crystal; symmetry; theory; remark; result
NbZrInO₆; P4₂nm, #102; ML-r2SCAN meta-GGA; without LO-TO splitting; highest zone-center phonon 803 cm-1
Cu₃Li₂O₆; P-1, #2; ML-HSE06 hybrid DFT; -; predicted band gap 1.4 eV
Cu₂Zn₄Mg₂SiTe₇Se₂; P1, #1; ML-r2SCANh; -; formation energy -0.6 eV/atom
non-crystalline Si₂₈.₃Zr₇.₁O₅₂.₃N₁₂.₃; -; ML-r2SCAN+rVV10; a learned potential made the glass; formation energy -2.7 eV/atom